A fitted model's guesses for known or invented materials.

When Ca2Cu2ThSe5 in C2/m is calculated with ML-r²SCAN+rVV10, the magnetic moment per atom is 0.000 μ_B/atom.

When ScFe2AlC in P4/mmm is calculated with ML-DFT (r2SCAN), the magnetic moment per atom is 0.000 μ_B/atom.

When InAs3O9 in Cc is calculated with ML-DFT (r2SCAN), the magnetic moment per atom is 0.000 μ_B/atom.

When GdZn2Al in Amm2 is calculated with ML-DFT (r2SCAN), the magnetic moment per atom is 0.428 μ_B/atom.

We ran ML-DFT (r2SCAN) on CsRb2AcF6 in C2/m and found that its magnetic moment per atom is 0.000 μ_B/atom.

When Ti2Ni3Sn in P63/mmc is calculated with ML-DFT (r2SCAN), the magnetic moment per atom is 0.303 μ_B/atom.

We ran ML-r²SCAN+U on LiV16H7O40 in C2 and found that its magnetic moment per atom is 0.035 μ_B/atom.

When Zn3In2O4 in Cmce is calculated with ML-DFT (r2SCAN), the magnetic moment per atom is 0.000 μ_B/atom.

When Pu7Th7Se24 in R-3m is calculated with ML-r²SCAN+rVV10, the magnetic moment per atom is 0.838 μ_B/atom.

When RbZnYTe3 in Cmcm is calculated with ML-hybrid DFT (HSE06), the magnetic moment per atom is 0.000 μ_B/atom.

We ran ML-r²SCAN+rVV10 on Cs8NiBr6 in P-62c and found that its magnetic moment per atom is 0.002 μ_B/atom.

When ordered Tl2Ge0.5Si0.5Se3 in P1 is calculated with ML-r²SCAN+rVV10, the magnetic moment per atom is 0.000 μ_B/atom.

When MoCo2PbC in Pccm is calculated with ML-DFT (r2SCAN), the magnetic moment per atom is 0.001 μ_B/atom.

We ran ML-r²SCAN+U+rVV10 on Y2Sc2Mn2CrF16 in P21 and found that its magnetic moment per atom is 0.128 μ_B/atom.

We ran ML-DFT (r2SCAN) on Ir5Rh15Pb16 in Pmmm and found that its magnetic moment per atom is 0.001 μ_B/atom.

When LiEr6Cr2S4Cl8 in I4/mmm is calculated with ML-DFT (r2SCAN) (remark: 4f moments left out), the magnetic moment per atom is 0.001 μ_B/atom.

We ran ML-r²SCAN+U on GaOsO3 in R-3c and found that its magnetic moment per atom is 0.001 μ_B/atom.

When CsAu2Te6 in P42/mnm is calculated with ML-r²SCAN+rVV10, the magnetic moment per atom is 0.000 μ_B/atom.

We ran ML-r²SCAN+U on Mn11As2O16 in C2/m and found that its magnetic moment per atom is 0.001 μ_B/atom.

We ran ML-revTPSS on Ca2Ti6Zn4In5 in Imm2 and found that its magnetic moment per atom is 0.001 μ_B/atom.

We ran ML-r²SCAN+rVV10 on La6SnSe5 in C2/m and found that its magnetic moment per atom is 0.001 μ_B/atom.

When NbAlRh2 in Fm-3m is calculated with ML-DFT (r2SCAN), the magnetic moment per atom is 0.115 μ_B/atom.

We ran ML-DFT (r2SCAN) on FeCoAs2 in Pmn21 and found that its magnetic moment per atom is 0.001 μ_B/atom.

When TiMoC2 in C2/m is calculated with ML-DFT (r2SCAN), the magnetic moment per atom is 0.000 μ_B/atom.

When IrAu3 in P63/mmc is calculated with ML-DFT (LDA), the magnetic moment per atom is 0.000 μ_B/atom.

When Cs3U2VSeCl12 in I4/mmm is calculated with ML-r²SCAN+U, the magnetic moment per atom is 0.255 μ_B/atom.

When Ca2Mn2C3 in C2/m is calculated with ML-DFT (r2SCAN), the magnetic moment per atom is 0.001 μ_B/atom.

When ZrTi2Ru in P4mm is calculated with ML-DFT (r2SCAN), the magnetic moment per atom is 0.009 μ_B/atom.

We ran ML-r²SCANh on Mg2BeZnSe4 in I-42m and found that its magnetic moment per atom is 0.000 μ_B/atom.

When CaMgGa2Si2Pd6 in P-6m2 is calculated with ML-DFT (r2SCAN), the magnetic moment per atom is 0.000 μ_B/atom.

When SrTa2Se6 in I4/mmm is calculated with ML-DFT (r2SCAN), the magnetic moment per atom is 0.000 μ_B/atom.

When ordered In1.5Ga4.5Sn in Immm is calculated with ML-DFT (r2SCAN), the magnetic moment per atom is 0.000 μ_B/atom.